Read every value below as a machine-learned estimate of what the stated method would give, not as a calculation or measurement. Some random noise has been added.

For one indium atom in place of a host Si atom at the junction of NbS (relaxed from COD 1539266) and Si(100) (remark: an idealized interface), we find the estimated DFT (r2SCAN) dopant segregation energy (positive if the dopant prefers the semiconductor interior to every interface site) to be about -2.4 eV.
Using estimated DFT (r2SCAN), we find that the segregation energy (energy change on moving the dopant from inside the semiconductor to its most stable interface site) for the zirconium interstitial at the interface between WNi4 and Si(110) (remark: an idealized interface) is -4.05 eV.
In the case of one gallium atom in place of a host Si atom at the interface of Si(100) with an overlayer of amorphous ScTaO4 (remark: an idealized interface; a learned potential made the glass), the segregation energy (best interface site versus semiconductor bulk, negative values favour pile-up) from estimated DFT (r2SCAN) is 0.0 eV.
If estimated DFT (r2SCAN) is used for the Cl_i defect where Ti5Si3 meets SiGe(100) (remark: an idealized interface), the resulting segregation energy (energy change on moving the dopant from inside the semiconductor to its most stable interface site) is -3.63 eV.
As for the chromium interstitial at the Si(100) face beneath a layer of amorphous TiO2 (remark: an idealized interface; a learned potential made the glass), the segregation energy (best interface site versus semiconductor bulk, negative values favour pile-up) with estimated DFT (r2SCAN) comes out at about 0.3 eV.
Using estimated DFT (r2SCAN), we find that the interfacial segregation energy for carbon substituting for Si at the plane of contact between NbGe2 and Si(111) (remark: an idealized interface) is -0.62 eV.
With estimated DFT (r2SCAN), the minimum segregation energy (interface minus semiconductor interior, at the most favourable site) for sulfur at a site normally held by Si at the amorphous Zr0.9Y0.1O1.95/Si(100) interface (remark: an idealized interface; a learned potential made the glass) is about -1.11 eV.
With estimated DFT (r2SCAN), the bulk-to-interface segregation energy for a substitutional beryllium atom at the interface between CoSi2 (fluorite type) and Si(111) (remark: an idealized interface) is -1.7 eV.
